Values estimated by a neural network for materials that may not exist.

Q: What does ML-r2SCAN+rVV10 with HSE06 band edges give for barium oxide (100) on a monoclinic HZO(001) [ferroelectric hafnia (100)] substrate?
A: The hole barrier from BaO into HfZrO4 is 1.57 eV.